Machine-learning estimates, not calculations

Q: What does estimated HSE06 give for Cd on Zr's site next to F on O's site in HfZrO4 in Pc (an ordered alloy) (remark: shallow levels aren't counted)?
A: The E_c − ε(0/-) is 4.62 eV.

Task: estimate the surrogate HSE06 result for Zr on Ga's site next to interstitial Fe in β-Ga2O3 in C2/m (remark: shallow levels aren't counted).
Answer: ε(2+/+) − E_v 3.22 eV

Q: What does surrogate HSE06 give for W_{Hf}–Coᵢ in monoclinic HfO₂ in P2₁/c, monoclinic?
A: The E_bind for W_{Hf}[+] + Coᵢ[2+] ⇌ (W_{Hf}–Coᵢ)[3+] (> 0 is attractive) is -0.12 eV.

Q: What does ML-HSE06 give for C_{N}–Sr_{Ga} in wurtzite GaN in P6₃mc, hexagonal (remark: shallow levels aren't counted)?
A: The ε(2+/0) − E_v is 0.83 eV.

Q: What does ML-predicted HSE06 give for Hf_{In}–Mn_{Zn} in InGaZnO₄ in P2/m, monoclinic (alloy in an ordered configuration)?
A: The E_bind for neutral defects (> 0 is attractive) is 0.07 eV.

Task: estimate the ML-estimated HSE06 result for In_{Si}–La_{Si} in beta-Si₃N₄.
Answer: E_bind for neutral defects (> 0 is attractive) 0.8 eV

Q: What does ML-HSE06 give for Mo on Ga's site next to Mo on Ga's site in zinc-blende GaSb in F-43m?
A: The E_bind for Mo_{Ga}[-] + Mo_{Ga}[0] ⇌ (Mo_{Ga}–Mo_{Ga})[-] (> 0 is attractive) is 0.25 eV.

Q: What does ML-predicted HSE06 give for migration of the Be interstitial in C in Fd3̄m, cubic (diamond-cubic, neutral charge state)?
A: The migration barrier is 1.62 eV.

Task: estimate the estimated r2SCAN result for Ag migration by the vacancy mechanism in Al2O3 in C2/m (θ-phase, on Al's site, paired with a vacancy of Al, charge -4).
Answer: migration barrier 2.42 eV

Q: What does surrogate HSE06 give for migration of the Ti interstitial in ZnSe in F4̄3m, cubic (zinc-blende, 2+ charge state)?
A: The migration barrier is 1.27 eV.

Q: What does ML-predicted HSE06 give for As_{Al}–Na_{Al} in 2H-AlN?
A: The E_bind for neutral defects (> 0 is attractive) is 5.8 eV.

Q: What does ML-predicted HSE06 give for Cl_{Si}–P_{Si} in 4H-SiC?
A: The E_bind for E_F = E_v + E_g/2 (> 0 is attractive) is 0.06 eV.

Task: estimate the ML-estimated HSE06 result for Coᵢ–Naᵢ in diamond cubic Si.
Answer: E_bind for Coᵢ[+] + Naᵢ[+] ⇌ (Coᵢ–Naᵢ)[2+] (> 0 is attractive) -0.28 eV

Task: estimate the ML-HSE06 result for Y_{Si}–Kᵢ in α-quartz SiO₂.
Answer: E_bind for n-type limit, E_F = E_c (> 0 is attractive) -0.03 eV

Q: What does ML-predicted HSE06 give for Sb_{Ga}–Sn_{In} in CuAu-I ordered In₀.₅Ga₀.₅As in P4̄m2, tetragonal (alloy in an ordered configuration)?
A: The E_bind for Sb_{Ga}[2+] + Sn_{In}[+] ⇌ (Sb_{Ga}–Sn_{In})[3+] (> 0 is attractive) is -0.58 eV.

Task: estimate the ML-predicted HSE06 result for F_{Ca}–Ge_{Ca} in α-CaF₂ (remark: shallow levels aren't counted).
Answer: E_c − ε(4-/5-) 1.26 eV